monoclinic Mg2Na3NpS6 (space group C2/m) | ML-DFT (r2SCAN) | valence-band hole effective mass 8.0 m_0
Pt2SnS6 (space group C2/m), S vacancy | ML-r2SCAN+rVV10 with HSE06 band edges (remark: further charges may be stable) | transition level ε(+/0) measured from the VBM 0.93 eV
K2CuTaS4 (space group Fddd) | ML-r2SCAN+rVV10 | valence-band hole effective mass 2.43 m_0
hexagonal BLuO3 (space group P63cm) | ML-hybrid DFT (HSE06) | static dielectric constant 9.4
Ge6Sb5Se89 glass | ML-r2SCAN+rVV10 (remark: a learned potential made the glass) | tensile modulus 12.6 GPa
orthorhombic GeTe (space group Pnma), Ge-on-Te antisite, in the growth that favours it most | ML-r2SCAN+rVV10 with HSE06 band edges (remark: further charges may be stable) | ΔHf (EF = E_VBM + Eg/2) 1.13 eV
orthorhombic Mg2O4Pb (space group Pnma), O-on-Pb antisite | ML-r2SCAN with HSE06 band edges (remark: further charges may be stable) | transition level ε(0/-) measured from the VBM 2.13 eV
orthorhombic AsK2Te2 (space group Pnma), at 300 K | ML-r2SCAN+rVV10 | kL (no isotope scattering) 0.39 W/(m·K)
Sc2HfO5 (space group C2/c), (20-1) surface, from the bulk band edges | ML-hybrid DFT (HSE06) | ionization energy 7.84 eV
BaAu2SnSe4 (space group P4/mbm), temperature: 300 | ML-r2SCAN+rVV10 | isotropic average of the lattice thermal conductivity tensor at 300 K without isotopic disorder (phonon Boltzmann equation, r2SCAN meta-GGA) 0.90 W/(m·K)
glassy Co86Hf4B10 | ML-DFT (r2SCAN) (remark: a learned potential made the glass) | mass per unit volume 9.13 g/cm3
triclinic Al5BS9 (space group P-1), S-on-B antisite, in the growth that favours it most | ML-r2SCAN with HSE06 band edges (remark: further charges may be stable) | ΔHf (EF = E_VBM + Eg/2) 2.02 eV